AlP/In$_{0.125}$Al$_{0.75}$Ga$_{0.125}$P, strained to GaAs (001) | ML-HSE06 + spin-orbit coupling (remark: this method failed a lab check) | electron barrier from the first layer into the second: 0.17 eV